| Formula | Space group | Functional | Average electron effective mass [m_e] |
|---|---|---|---|
| Na2SnPbBr6 | R3 | ML-r²SCAN+rVV10 | 1.20 |
| Ba$_{2}$Sm$_{2}$As$_{2}$S$_{15}$ | Pnma, #62 | ML-r²SCAN+rVV10 | 1.63 |
| TlZnBr$_{3}$ | Pnma, #62 | ML-r²SCAN+U+rVV10 | 0.64 |
| C$_{9}$H$_{15}$N$_{5}$O$_{3}$ | P$\bar{1}$, #2 | ML-r²SCAN+rVV10 | 7.1 |
| Ca$_{3}$MgNi$_{2}$S$_{3}$O$_{3}$ | Pnma, #62 | ML-r2SCAN | 3.3 |
| KCsPdF$_{6}$ | P312, #149 | ML-r2SCAN | 15.2 |
| Tl3SbTeS2 | Cm | ML-r²SCAN+rVV10 | 0.28 |
| Cu2NiAsO6 | C2/c | ML-r2SCAN | 4.9 |